VW₂ [Fd3̄m, No. 227], (311) slab by ML-PBEsol => γ_surf 3.63 J/m2
Ca₂Cd₂F₆O [Fd3̄m, No. 227], (110) slab by ML-r²SCAN+rVV10 => γ_surf 0.92 J/m2
MnRh₄ [Fmmm, No. 69], (111) slab by ML-r²SCAN => γ_surf 2.28 J/m2
La₂O₇Si₂ [P2₁/c, No. 14], (011) slab by ML-r²SCAN => γ_surf 0.95 J/m2
Pd₂Se₄V [C2/m, No. 12], (302̄) slab by ML-r²SCAN+rVV10 => γ_surf 0.60 J/m2
CaMnO₄TiZn [Cc, No. 9], (010) slab by ML-r²SCAN => γ_surf 0.92 J/m2
HoRhSi [Pnma, No. 62], (100) slab by ML-r²SCAN => γ_surf 1.78 J/m2
Cu₂Se₃Ti [C2/m, No. 12], (100) slab by ML-r²SCAN => γ_surf 0.26 J/m2
Lu17F6BiO36 [P1], (11-3) surface by ML-r²SCAN => γ_surf 1.00 J/m2
Rb2ScAlF6 [Fm-3m], (210) surface by ML-r²SCAN => γ_surf 0.31 J/m2
C₂PTi₃ [Cmcm, No. 63], (111) slab by ML-r²SCAN => γ_surf 1.74 J/m2
Mg3Zn2CdTe3S3 [P1], (012) surface by ML-r²SCAN => γ_surf 0.41 J/m2
GaTi₂ [I4/mmm, No. 139], (001) slab by ML-r²SCAN+rVV10 => γ_surf 2.13 J/m2
As₂La₃N₂Zr [C2/m, No. 12], (131) slab by ML-r²SCAN => γ_surf 0.65 J/m2
Ag₁₂Hg₂Te₂₀Tl₁₅Y₁₀ [C2, No. 5], (210) slab by ML-r²SCAN+rVV10 => γ_surf 0.56 J/m2
Ti6MnFe [I4/mmm], (110) surface by ML-r²SCAN => γ_surf 2.05 J/m2
HoPdSi [Pnma, No. 62], (210) slab by ML-r²SCAN => γ_surf 1.43 J/m2
OSe₅Tl₄ [Pm, No. 6], (100) slab by ML-r²SCAN+rVV10 => γ_surf 0.27 J/m2
HP₈Zr₂₄ [P2, No. 3], (201̄) slab by ML-r²SCAN+rVV10 => γ_surf 2.13 J/m2
Bi₆IrPt [C2/m, No. 12], (112̄) slab by ML-r²SCAN+rVV10 => γ_surf 0.72 J/m2
Cl₅In₂La [Pnma, No. 62], (011) slab by ML-r²SCAN => γ_surf 0.14 J/m2
NiPd₁₄Sb [Amm2, No. 38], (031) slab by ML-r²SCAN => γ_surf 1.48 J/m2
CdNb2O6 [Pbcn], (010) surface by ML-r²SCAN => γ_surf 0.95 J/m2
Nb₅Se₄ [I4/m, No. 87], (100) slab by ML-PBEsol => γ_surf 0.79 J/m2
S₄Se₁₀V₆W [R3, No. 146], (011̄2) slab by ML-r²SCAN+rVV10 => γ_surf 0.75 J/m2
CaPtO3 [Pnma], (100) surface by ML-r²SCAN => γ_surf 1.67 J/m2
GeO₅Sb₂ [Pnma, No. 62], (101) slab by ML-r²SCAN+rVV10 => γ_surf 0.28 J/m2
HO₈Se₂Tl₃ [C2/m, No. 12], (100) slab by ML-r²SCAN+rVV10 => γ_surf 0.28 J/m2
Ca₂O₄Si [Pnma, No. 62], (301) slab by ML-r²SCAN => γ_surf 1.20 J/m2
FO₇P₃ [Cmmm, No. 65], (201) slab by ML-r²SCAN => γ_surf 0.10 J/m2
NbNiTc2 [Fm-3m], (211) surface by ML-PBEsol => γ_surf 2.72 J/m2
FeGa₂Sn [P4₂/mnm, No. 136], (101) slab by ML-r²SCAN => γ_surf 0.86 J/m2